Surrogate-model predictions

crystal	symmetry	case	theory	remark	result
β-Ga2O3	-	Mo_Ga–Li_Ga	surrogate HSE06	-	pair binding energy (energy cost of separating the pair) for Fermi level at the host's own trapped hole's level -0.25 eV
polar orthorhombic HfO2	Pca21, #29	H_i–Be_Hf	ML-predicted HSE06	-	pair binding energy (energy cost of separating the pair) for neutral pair from neutral constituents 5.3 eV
zinc-blende InP	F-43m	Fe on In's site next to P on In's site	ML-HSE06	-	pair binding energy (energy cost of separating the pair) for Fe_In⁻ + P_In²⁺ -> (Fe_In–P_In)⁺ 0.66 eV
4H-SiC	P63mc	C on Si's site next to interstitial Mn	estimated HSE06	-	pair binding energy (energy cost of separating the pair) for neutral pair from neutral constituents 1.59 eV
low quartz (SiO2)	-	Sc_Si–Al_Si	ML-estimated HSE06	-	pair binding energy (energy cost of separating the pair) for neutral pair from neutral constituents 0.74 eV
zinc-blende CdTe	-	Si_i diffusion, q = +4	surrogate r²SCAN	-	migration barrier 1.27 eV
wurtzite GaN	P63mc, #186	N_i–Be_i	surrogate HSE06	shallow levels aren't counted	(2+/+) double donor level below the conduction band 2.25 eV
BN	F-43m	Si on B's site next to interstitial Mn	surrogate HSE06	-	pair binding energy (energy cost of separating the pair) for Si_B⁰ + Mn_i⁻ -> (Si_B–Mn_i)⁻ 1.82 eV
Si	Fd-3m	Cr migration by the interstitial mechanism, diamond-cubic, charge +1	surrogate r²SCAN	-	migration barrier 0.76 eV
wurtzite AlN	P63mc	B on Al's site next to Fe on Al's site	ML-predicted HSE06	-	pair binding energy (energy cost of separating the pair) for B_Al⁺ + Fe_Al⁰ -> (B_Al–Fe_Al)⁺ 0.32 eV
monoclinic ZrO2	-	Cl_i–Mo_Zr	ML-estimated HSE06	shallow levels aren't counted	(+/0) donor level above the valence band 3.24 eV
corundum (Al2O3)	-	Te_O–Sn_Al	ML-estimated HSE06	-	pair binding energy (energy cost of separating the pair) for Sn_Al⁺ + Te_O⁰ -> (Sn_Al–Te_O)⁺ 0.5 eV
HfSiO4	I41/amd	In on Hf's site next to interstitial H	ML-predicted HSE06	-	pair binding energy (energy cost of separating the pair) for neutral pair from neutral constituents 6.34 eV
zinc-blende ZnS	-	Mo_i diffusion, q = +2	surrogate HSE06	-	migration barrier 1.12 eV
SrTiO3	I4/mcm	Re migration by the interstitial mechanism, tetragonal, charge +2	estimated HSE06	-	migration barrier 2.25 eV
beta-Si3N4	-	Vac_N–Hf_Si	estimated HSE06	shallow levels aren't counted	(+/0) donor level above the valence band 2.33 eV
ZrSiO4	I41/amd, #141	Mn_Si–Cu_Si	estimated HSE06	-	pair binding energy (energy cost of separating the pair) for Cu_Si⁻ + Mn_Si⁰ -> (Cu_Si–Mn_Si)⁻ 0.77 eV
ordered Hf0.5Zr0.5O2	Pc, #7	N_i–Fe_i, modeled as an ordered alloy	ML-estimated HSE06	shallow levels aren't counted	(+/0) donor level above the valence band 2.89 eV
NiSi2	Fm-3m	Mo migration by the vacancy mechanism, fluorite-type, on Si's site, paired with a vacancy of Si	ML-r²SCAN	-	migration barrier 1.87 eV
anatase TiO2	-	Vac_Ti-mediated Cu_Ti diffusion, q = -6	ML-HSE06	-	migration barrier 2.13 eV
diamond (C)	-	N_i–Sb_C	estimated HSE06	shallow levels aren't counted	(2+/+) double donor level below the conduction band 4.62 eV
2H-WSe2	-	Hf_W–Ag_W	surrogate HSE06	-	pair binding energy (energy cost of separating the pair) for Ag_W⁻ + Hf_W⁻ -> (Ag_W–Hf_W)²⁻ 0.39 eV
ordered crystalline InGaZnO4	-	Ar_i diffusion, q = 0	surrogate HSE06	-	migration barrier 1.01 eV
Ge	Fd-3m	Mn migration by the interstitial mechanism, diamond-cubic, charge +1	estimated r²SCAN	-	migration barrier 0.34 eV
cubic BAs	F-43m, #216	C_i–Ni_B	ML-predicted HSE06	shallow levels aren't counted	(0/-) acceptor level below the conduction band 0.92 eV
sinoite (Si2N2O)	-	Zr_Si–I_N	estimated HSE06	-	pair binding energy (energy cost of separating the pair) for neutral pair from neutral constituents 1.12 eV
wurtzite ZnO	P63mc, #186	Li_i–K_i	ML-predicted HSE06	-	pair binding energy (energy cost of separating the pair) for K_i⁺ + Li_i⁺ -> (K_i–Li_i)²⁺ -0.33 eV
YF3	Pnma	Nb migration by the interstitial mechanism, orthorhombic, charge +5	ML-estimated r²SCAN	-	migration barrier 2.41 eV
bixbyite In2O3	Ia-3, #206	Vac_In–O_In	ML-HSE06	shallow levels aren't counted	(3+/2+) triple donor level above the valence band 0.32 eV
zinc-blende ZnTe	-	P_i diffusion, q = -1	surrogate r²SCAN	-	migration barrier 0.72 eV
CuAu-type In0.5Ga0.5As	-	Sn_In–Ca_Ga, modeled as an ordered alloy	ML-HSE06	-	pair binding energy (energy cost of separating the pair) for Fermi energy at mid-gap 0.29 eV
Sc2O3	Ia-3	F migration by the interstitial mechanism, bixbyite, charge -1	estimated r²SCAN	-	migration barrier 1.78 eV